{"formula": "Ba5Ga2", "sg": "C2/c", "xc": "ML-r²SCAN", "estimated band gap with spin-orbit coupling [eV]": 0.00}
{"formula": "ordered Hf0.5Ti0.5Ta2", "sg": "No. 216", "xc": "ML-r²SCAN", "estimated band gap with spin-orbit coupling [eV]": 0.00}
{"formula": "HgGeBi2Sb2O11", "sg": "No. 14", "xc": "ML-HSE", "estimated band gap with spin-orbit coupling [eV]": 3.42}
{"formula": "MgSnSe2", "sg": "No. 123", "xc": "ML-r²SCAN+rVV10", "estimated band gap with spin-orbit coupling [eV]": 0.01}